# ML estimates (not calculations)

We ran ML-r2SCAN+rVV10 on Bi2MgTiO6 (P-6) and found that its shear modulus is 40.6 GPa.
When Ra₂₄Mo₇TeO₄₈ (Cm) is calculated with ML-DFT (r2SCAN), the shear modulus is 28.5 GPa.
When HgAs₂O₆ (Amm2) is calculated with ML-DFT (r2SCAN), the shear modulus is 52 GPa.
When Y₂Ca₄AlSi (Amm2) is calculated with ML-DFT (r2SCAN), the shear modulus is 23.2 GPa.
We ran ML-r2SCAN+rVV10 on Zr2TeI2 (P63/mmc) and found that its shear modulus is 20.2 GPa.
We ran ML-DFT (r2SCAN) on Zr₈Al₃V₄Pd₉ (C2/m) and found that its shear modulus is 58 GPa.
When CsLaTa₂O₇ (P4/mmm) is calculated with ML-DFT (r2SCAN), the shear modulus is 46.0 GPa.
When Ti₂CuZn₈ (C2/m) is calculated with ML-DFT (r2SCAN), the shear modulus is 45.4 GPa.